Within ML-r2SCAN, Pt13Ag5ZnBa (space group Cmcm) is found to have a lowest plasma frequency ωp of 2.5 eV.

Within ML-r2SCAN, Sr3Ir2Ga3 (space group Amm2) is found to have a lowest plasma frequency ωp of 2.1 eV.

PdNiBa4 (space group C2/c) was studied in ML-r2SCAN, where its lowest plasma frequency ωp equals 1.6 eV.

Within ML-r2SCAN, GaCu3Y2Ge4 (space group P-62m) is found to have a lowest plasma frequency ωp of 1.9 eV.